ML estimates for real and hypothetical materials (not calculations)

ML-r2SCAN+rVV10 with HSE06 band edges run on Cu2GaInTe4 in I-4, Ga vacancy (remark: further charges may be stable) finished: trap level E_t − E_v (0/-) = 0.03 eV
ML-HSE06+SOC run on In0.25Al0.4375Ga0.3125N/Zn0.875Mg0.125O grown on ZnO(10−10) (remark: this method failed a lab check) finished: CBO (second layer − the first layer) = -0.01 eV